Estimated by a model fitted to DFT

ferroelectric orthorhombic HfO2, oxygen–arsenic defect pair (O_i–As_O) by ML-HSE06 hybrid DFT (remark: shallow levels aren't counted) -> charge-state transition level (-1/-3) referenced to the VBM 3.23 eV
rutile GeO2 in P42/mnm, Ca on Ge's site next to a vacancy of Ge by estimated HSE06 hybrid DFT (remark: shallow levels aren't counted) -> charge-state transition level (-4/-5) referenced to the VBM 2.79 eV
InP, gallium–carbon defect pair (GaP–CIn) by ML-estimated HSE06 hybrid DFT (remark: shallow levels aren't counted) -> charge-state transition level (+1/0) referenced to the VBM 0.65 eV
monoclinic ZrO2 in P21/c, manganese–tungsten defect pair (Mn_i–W_Zr) by ML-estimated HSE06 hybrid DFT (remark: shallow levels aren't counted) -> charge-state transition level (0/-1) referenced to the VBM 4.4 eV